Estimates from a network trained on simulations for possibly hypothetical materials

Crystal  Space group  Case  Functional  Result
ordered SnTe0.0625S1.9375  R3m  (10-14)-oriented surface, from the bulk band edges  ML-r2SCAN  IP 6.41 eV
Cd12O45Sb10Zn8  P1  -  ML-r2SCAN  conduction-band effective mass 0.244 m0
BeHg3S4  I-42m  -  ML-DD-RSH-CAM with spin-orbit coupling  estimated bandgap 1.63 eV
NaScTe2  R-3m  (0001) surface  an ML model of the study of adsorption in HSE06+D4 (starting from r2SCAN's structures)  OH adsorption energy (HSE06+D4) 0.59 eV